Approximate values: calculated results with some random noise added.

Evaluating the grain boundary segregation free energy for Te in Ta at 600 K with approximate DFT-r2SCAN gives about -1.0 eV.
As for Mg-doped hcp-Co at 800 K, the grain boundary segregation free energy with approximate DFT-r2SCAN comes out at -0.83 eV.
Approximate DFT-r2SCAN puts the grain boundary segregation free energy for Au with Ga in solid solution (650 K) at -0.2 eV.
The value we adopt for the approximate DFT-r2SCAN grain boundary segregation free energy of Ag with Cr in solid solution (500 K) is -0.05 eV.
For Rh with Mo in solid solution (500 K), we find the approximate DFT-r2SCAN grain boundary segregation free energy to be -0.2 eV.
